Q: What does ML-r2SCAN give for a (10-14) slab of GaTiHo2CsO7 (P-3) (from the bulk band edges) (remark: 4f levels left out)?
A: The ionization energy is 5.90 eV.

Task: estimate the ML-HSE06 result for the (110) surface of Li4Be3(PO4)3Br (P-43n) (from the bulk band edges).
Answer: ionization energy 8.79 eV

Q: What does ML-HSE06 give for a (11-20) slab of SbTeSe (R-3) (from the bulk band edges)?
A: The ionization energy is 4.95 eV.

Task: estimate the ML-HSE06 result for a (3 1 -1) slab of BiMg2RbTe (C2) (from the bulk band edges).
Answer: ionization energy 4.33 eV

Task: estimate the ML-HSE06 result for a (0 0 1) slab of orthorhombic BaSiO3 (from the bulk band edges).
Answer: ionization energy 6.26 eV

Task: estimate the ML-HSE06 result for a (11-20) slab of KCs2Br3 (P-3m1) (from the bulk band edges).
Answer: ionization energy 6.39 eV

Q: What does ML-r2SCAN give for a (0 0 1) slab of SnNbZrO6 (P-1) (from the bulk band edges)?
A: The ionization energy is 5.80 eV.

Q: What does ML-r²SCAN+rVV10 give for the (010) surface of Na2Si3P3 (C2/m) (from the bulk band edges)?
A: The ionization energy is 4.49 eV.

Q: What does ML-HSE06 give for a (0 0 1) slab of TcPO2F8 (P2_1/c) (from the bulk band edges)?
A: The ionization energy is 10.88 eV.

Q: What does ML-r2SCAN give for a (1 0 0) slab of CrGeWO6 (P4_2nm) (from the bulk band edges)?
A: The ionization energy is 7.12 eV.

Q: What does ML-r2SCAN give for a (0 1 0) slab of ordered Ga1.5Al0.5O3 (P-1) (from the bulk band edges)?
A: The ionization energy is 7.19 eV.

Task: estimate the ML-HSE06 result for a (1 1 0) slab of ordered Ba0.5Sr0.5F2 (I4_1/amd) (from the bulk band edges).
Answer: ionization energy 8.59 eV

Task: estimate the ML-HSE06 result for a (10-11) slab of HgSb2O6 (P-31m) (from the bulk band edges).
Answer: ionization energy 8.69 eV

Task: estimate the ML-HSE06 result for a (2 1 0) slab of K2Te3 (Pnma) (from the bulk band edges).
Answer: ionization energy 4.42 eV

Task: estimate the ML-r2SCAN result for a (10-10) slab of Yb4OCl6 (P6_3mc) (from the bulk band edges).
Answer: ionization energy 3.11 eV

Q: What does ML-r²SCAN+U give for a (1 0 0) slab of V2FeSrO7 (P2_1/c) (from the bulk band edges)?
A: The ionization energy is 4.52 eV.

Task: estimate the ML-r2SCAN result for the (100) surface of RaNb2O6 (Pbam) (from the bulk band edges).
Answer: ionization energy 6.22 eV

Task: estimate the ML-r²SCAN+rVV10 result for the (2-11) surface of Na2PuMgSe2S2 (P-1) (from the bulk band edges).
Answer: ionization energy 5.26 eV

Task: estimate the ML-r²SCAN+rVV10 result for a (1 1 1) slab of Tl3As2Br9 (Cm) (from the bulk band edges).
Answer: ionization energy 6.22 eV

Q: What does ML-HSE06 give for a (1 1 2) slab of ZnLa2O4 (P4_2/ncm) (from the bulk band edges)?
A: The ionization energy is 5.08 eV.

Task: estimate the ML-HSE06 result for the (011) surface of NiCrO4 (Cmcm) (from the bulk band edges).
Answer: ionization energy 8.77 eV

Q: What does ML-HSE06 give for the (010) surface of Li2Be4Cu6Sn3GeS16 (P-1) (from the bulk band edges)?
A: The ionization energy is 5.95 eV.

Q: What does ML-HSE06 give for the (010) surface of Ca2FeAsO6 (P21/c) (from the bulk band edges)?
A: The ionization energy is 7.57 eV.

Q: What does ML-r2SCAN give for a (1 1 2) slab of NbFeO4 (C2/m) (from the bulk band edges)?
A: The ionization energy is 7.27 eV.

Q: What does ML-HSE06 give for a (2 0 -1) slab of SrSe2 (C2/c) (from the bulk band edges)?
A: The ionization energy is 5.05 eV.

Task: estimate the ML-r²SCAN+U result for the (110) surface of CoScZrO5 (P4mm) (from the bulk band edges).
Answer: ionization energy 6.37 eV

Task: estimate the ML-HSE06 result for the (210) surface of Li4TiSe4 (Pnma) (from the bulk band edges).
Answer: ionization energy 6.16 eV

Task: estimate the ML-r2SCAN result for a (10-10) slab of Ga3Ca3SbGe2O14 (P321) (from the bulk band edges).
Answer: ionization energy 8.14 eV

Task: estimate the ML-r2SCAN result for the (11-20) surface of LiCaCuS2 (P3m1) (from the bulk band edges).
Answer: ionization energy 4.07 eV

Q: What does ML-HSE06 give for the (110) surface of Gd(TeO4)Cl (P21/c) (from the bulk band edges)?
A: The ionization energy is 8.77 eV.

Task: estimate the ML-r²SCAN+U result for the (010) surface of WO(PO4) (Cc) (from the bulk band edges).
Answer: ionization energy 6.91 eV

Q: What does ML-HSE06 give for a (1 0 -2) slab of SnCaSr2Se4 (P2/m) (from the bulk band edges)?
A: The ionization energy is 4.26 eV.